Estimates, from a fitted model

ML-estimated thermal conductivity κ [W/(m K)]
Ca2.6496Ba0.2304Fe0.09Mn0.03Al2Si3O12 is 5.9
Li2CaP2S7 is 1.4
LuScO3 is 3.3
BaZrCr2Se6 is 1.0
Al0.41In0.59As is 5.9
Zn0.84Hg0.0012Be0.0388Mg0.12Se is 3.4
Yb6Ni(GeO7)2 is 2.7
CsNd2S2Br3 is 0.73
Cs2Zn3Te4 (Ibam) is 0.78
CrGeS3 is 3.6
AgIO2Cl2 is 0.38
Ni7PtGe8 is 28
Mn0.87Fe0.13Se is 2.0
Rh3Sb4 (R-3m, #166) is 11
CaReC3 is 16
Cs2Ni3S4 is 1.7
NiTi2O5 is 3.9
Pd0.35W0.65 is 38
Co3Sn0.6Nd1.4S2 is 2.2
BiGdO3 (Pnma, #62) is 1.3
BiSbTe2.4S0.6 is 0.80
InCrTeO6 (P-31c, #163) is 6.9
YbScSi2O7 is 4.9
CdSnS3 is 1.5